Rough figures, taken from calculations and perturbed at random

| Compound | System | Functional | Remark | Stabilization energy of the pair in P_Si(+1) + H_i(+1) → P_Si–H_i(+2) [eV] |
|---|---|---|---|---|
| α-quartz SiO2 | P on Si's site next to interstitial H | approximate HSE06 | P_Si–H_i(+2) is lower with its parts further apart | -2 |